| Crystal | Theory | Remark | Electron barrier from the first layer into the second [eV] |
|---|---|---|---|
| Ga0.4375In0.5625As/In0.875Al0.125As0.9375P0.0625 on a (001) ZnSe0.5625Te0.4375 substrate | ML-HSE06 with spin–orbit coupling | this method failed a lab check | 0.04 |
| In0.4375Al0.125Ga0.4375As/In0.3125Al0.5Ga0.1875As0.625P0.375 on a (001) GaP0.5625Sb0.4375 substrate | ML-HSE06 with spin–orbit coupling | this method failed a lab check | 0.54 |
| In0.3125Al0.3125Ga0.375As0.5Sb0.5/In0.625Al0.375As0.8125Sb0.1875 on a (001) In0.625Al0.375As substrate | ML-HSE06 with spin–orbit coupling | this method failed a lab check | -0.29 |
| Ga0.6875Al0.3125As/GaSb0.125As0.875 on a (001) Al0.375Ga0.625As substrate | ML-HSE06 with spin–orbit coupling | this method failed a lab check | -0.28 |
| InAs0.1875P0.8125/In0.75Al0.25As on In0.375Al0.625As(001) | ML-HSE06 with spin–orbit coupling | this method failed a lab check | -0.02 |
| AlSb0.375As0.625/Al0.75In0.25As on a (001) In0.9375Ga0.0625As substrate | ML-HSE06 with spin–orbit coupling | this method failed a lab check | -0.04 |
| Ga0.625In0.375As/Cd0.4375Zn0.5625S on a (110) GaAs substrate | ML-HSE06 with spin–orbit coupling | this method failed a lab check | 0.06 |
| In0.1875Al0.125Ga0.6875As/Al0.6875Ga0.3125As0.75Sb0.25 on a (001) GaAs substrate | ML-HSE06 with spin–orbit coupling | this method failed a lab check | 0.26 |
| In0.5Ga0.5As0.9375P0.0625/In0.0625Al0.0625Ga0.875P on a (001) Al0.5625Ga0.4375P substrate | ML-HSE06 with spin–orbit coupling | this method failed a lab check | 0.49 |
| MgS/InSb on a (001) GaAs substrate | ML-HSE06 with spin–orbit coupling | this method failed a lab check | -0.89 |
| Si0.03125Ge0.875Sn0.09375/ZnS0.5Se0.125Te0.375 on a (001) GaAs substrate | ML-HSE06 with spin–orbit coupling | this method failed a lab check | 0.34 |
| Zn0.375Hg0.625Se/AlSb0.6875P0.3125 on a (110) GaSb substrate | ML-HSE06 with spin–orbit coupling | this method failed a lab check | 1.41 |